{"compound": "Rh₂Si", "space_group": "No. 62", "system": "rhodium hopping between interstitial positions, path: the easiest", "method": "ML-r²SCAN on a learned potential's paths", "activation barrier for hopping [eV]": 0.68}